Values estimated by a neural network for real and hypothetical materials (not first-principles results).

When Li on Hg's site in Ra2CuHgO4 (space group P4/mmm) is calculated with ML-r2SCAN with HSE06 band edges (remark: further charges may be stable), the transition level above valence band (0/-1) is 0.41 eV.